Neural-network predictions for possibly hypothetical materials

ML-DFT-HSE06 gives a phosphorus self-interstitial (P_i) in NaP (sodium monophosphide) [P2_12_12_1] (remark: further charges may be stable) a transition level above valence band (+1/0) of 0.5 eV.
ML-DFT-HSE06 predicts that hydrogen at an interstitial site (H_i) in Cs2Ni3S4 [P6_3/mmc] (remark: further charges may be stable) has a transition level above valence band (+1/0) of 0.7 eV.